{"formula": "Na2SrCl4", "sg": "Cmcm", "xc": "ML-DFT (r2SCAN)", "electronic permittivity by r2SCAN": 2.57}